Mn4O8Sr (No. 166), (0001)-oriented surface; an ML model of the study of adsorption in HSE06 (starting from r²SCAN's structures); adsorption energy of H by HSE06: -0.39 eV
As12Ba4Sr2TaZr (No. 1); ML-DFT-r2SCAN; bulk modulus: 44.8 GPa
HgNi4Pm (No. 216); ML-r²SCAN, quasi-harmonic to first order; mean linear thermal expansion at 300 K by r2SCAN: 13.3 10⁻⁶/K
Al2SSi (No. 122), point defect N_S; an ML model of the study of a defect (r²SCAN, against HSE06's band edges, with one trapped carrier's self-interaction removed) (remark: further charges may be stable); defect's formation energy in mid-gap, under the growth that favours it: 2.20 eV
NiPd3S4 (No. 84), (1 0 1)-oriented surface, from the bulk band edges; ML-DFT-HSE06; ionization energy: 6.16 eV
AlGaAs2(001)–MoIr interface; ML-DFT-r2SCAN; interface energy: 1.27 J/m²
Pt(110) on cubic C(111); ML-r²SCAN+rVV10 with HSE06 band edges (remark: this method failed a lab check); electron barrier: 4.32 eV
N7V9 (No. 12); ML-DFT-r2SCAN; formation energy: -1.22 eV per atom
Cu2GaMo8Te13 (No. 85), neutral point defect Va_Te, under tellurium-rich conditions; ML-r²SCAN+rVV10; formation energy: 2.72 eV
YSb(100) on AgLaOS(001), fit 4; ML-r²SCAN+rVV10 with HSE06 band edges (remark: this method failed a lab check); electron barrier: 1.59 eV
B3CNb3 (No. 63), (0 0 1)-oriented surface; ML-DFT-r2SCAN; work function: 3.88 eV
AgCd2InS4 (No. 8); ML-r²SCAN+rVV10; hole mass: 0.80 m_e
Cr3Bi2Se (Immm), (105) surface; ML-DFT-r2SCAN; work function: 4.26 eV
melt-quenched amorphous Se47S33Ge20; ML-r²SCAN with HSE06's shift (remark: a learned potential made the glass; this method failed a lab check); predicted Tauc gap: 1.98 eV
Al8Dy4GaRh2Si3 (No. 189), (0001)-oriented surface; ML-DFT-r2SCAN; surface energy: 1.47 J/m²
Si(111)–Sc5Si3 interface, with segregated As; ML-DFT-r2SCAN; interface energy: 0.24 J/m²